# Surrogate-model predictions for known or invented materials (not first-principles results)

Calculations on Ba3CaO6Pd (R-3c) with ML-DFT-r2SCAN yield an effective mass of holes of 2.76 m_0.